Surrogate-model predictions

A-type La2O3, carbon substitutional on lanthanum complexed with a fluorine substitutional on oxygen
functional: ML-estimated hybrid DFT (HSE06)
binding energy (positive if they attract) (Fermi level at the conduction band's bottom): 1.08 eV